Estimated by a model fitted to DFT

Crystal	System	Method	Remark	Trap level E_t − E_v (+/2+) [eV]
monoclinic HfO2	W-W pair (W_Hf–W_Hf)	estimated HSE06	shallow levels aren't counted	3.28